Estimated by a model fitted to DFT

estimated HSE06 run on polar orthorhombic HfO2, tungsten atom occupying a hafnium site beside substitutional lanthanum on the hafnium sublattice finished: binding energy of the complex formed via La_Hf(-1) + W_Hf(0) → La_Hf–W_Hf(-1) = 0.15 eV
ML-estimated HSE06 run on CuAu-I ordered InGaAs2 (P-4m2), B occupying one In site directly beside Cu on the In sublattice, an ordered alloy finished: pair binding energy at total charge -2 = -0.08 eV
ML-HSE06 run on wurtzite GaN, single Cu interstitial next to an interstitial Li atom finished: neutral binding energy = 1.09 eV
surrogate HSE06 run on alpha-quartz SiO2 (P3221), nearest-neighbour pair of H at an interstitial site and one N atom in an interstitial position finished: binding energy of the complex formed via H_i(-1) + N_i(-1) → H_i–N_i(-2) = -0.45 eV
surrogate HSE06 run on hafnon, HfSiO4, nearest-neighbour configuration of a single Nb atom replacing Hf and Zr substituting for Hf finished: binding energy (positive if they attract) (Nb_Hf(0) + Zr_Hf(0) → Nb_Hf–Zr_Hf(0)) = 0.01 eV
ML-predicted HSE06 run on 4H-SiC, interstitial H and the Cu_i defect side by side finished: binding energy in the neutral charge state = 2.71 eV
ML-HSE06 run on HfZrO4 (Pc), rhenium atom occupying a zirconium site paired with a vacancy on the hafnium site, an ordered alloy finished: reaction energy gain for Re_Zr(+2) + v_Hf(-4) → Re_Zr–v_Hf(-2) = 1.79 eV
surrogate HSE06 run on silicon, single Se atom replacing Si paired with interstitial Li at nearest-neighbour distance finished: binding energy (positive if they attract) (Se_Si(0) + Li_i(+1) + e⁻ → Se_Si–Li_i(0)) = 0.54 eV
ML-HSE06 run on α-Al2O3, first-neighbour pair formed by an interstitial O atom and one Cu atom in an interstitial position finished: defect-pair binding energy for Cu_i(+2) + O_i(+1) → Cu_i–O_i(+3) = -0.05 eV
surrogate HSE06 run on c-In2O3, N-on-O substitution with substitutional Fe on the In site as its nearest neighbour finished: pair binding energy at total charge +4 = 0.87 eV
estimated HSE06 run on h-BN (P63/mmc), nearest-neighbour configuration of substitutional Al on the B site and the O_N substitutional defect finished: binding energy with pair and constituents neutral = 2.38 eV
ML-estimated HSE06 run on bixbyite Y2O3, 1NN complex of the C_i defect with Li occupying one Y site finished: binding energy of the pair in charge state -2 = 1.02 eV